Estimated by a model fitted to DFT

With surrogate HSE06, we obtain for a pair made of a substitutional Br impurity at the O site and an interstitial Be atom in monoclinic hafnium oxide (P2₁/c) a binding energy (positive if they attract) (Fermi level at mid-gap) of -0.23 eV.